Estimates from a network trained on simulations for known or invented materials

- a-Al₁₅.₅La₁₅B₁₃.₇O₃₄.₆N₂₁.₂: ML-r2SCAN+rVV10 (remark: a learned potential made the glass) density ρ 4.42 g/cm^3
- a-Si-Al-Ga-O (cation ratio Si:Al:Ga = 61:20:19): ML-r2SCAN+rVV10 (remark: a learned potential made the glass) density ρ 2.73 g/cm^3
- amorphous Sn42Zn35Ga23 oxide: ML-r2SCAN+rVV10 (remark: a learned potential made the glass) density ρ 6.07 g/cm^3
- a-La₁₇.₃Ta₁₅.₈Al₆.₃O₃₂.₁N₂₈.₅: ML-r2SCAN+rVV10 (remark: a learned potential made the glass) density ρ 7.08 g/cm^3
- amorphous Al-doped TiO₂ (23 cation % Al): ML-r2SCAN+rVV10 (remark: a learned potential made the glass) density ρ 3.78 g/cm^3
- amorphous Hf34In33Ga33 oxide: ML-r2SCAN+rVV10 (remark: a learned potential made the glass) density ρ 7.29 g/cm^3
- amorphous Al76B17W7: ML-r2SCAN (remark: a learned potential made the glass) density ρ 4.22 g/cm^3
- amorphous germanium-silicon-arsenic-sulfur (17 at.% Ge, 14 at.% Si, 49 at.% As and 20 at.% S): ML-r2SCAN+rVV10 (remark: a learned potential made the glass) density ρ 3.92 g/cm^3
- a-(Al₀.₆₂Y₀.₂₂La₀.₁₆)₂O₃: ML-r2SCAN+rVV10 (remark: a learned potential made the glass) density ρ 4.26 g/cm^3
- amorphous Al/Ti/Si-doped Ta₂O₅ (12 cation % Al, 7 cation % Ti and 3 cation % Si): ML-r2SCAN+rVV10 (remark: a learned potential made the glass) density ρ 6.77 g/cm^3
- amorphous Ge6Te63Se31: ML-r2SCAN+rVV10 (remark: a learned potential made the glass) density ρ 5.28 g/cm^3
- amorphous Hf/Ta-doped SnO₂ (19 cation % Hf and 3 cation % Ta): ML-r2SCAN+rVV10 (remark: a learned potential made the glass) density ρ 7.15 g/cm^3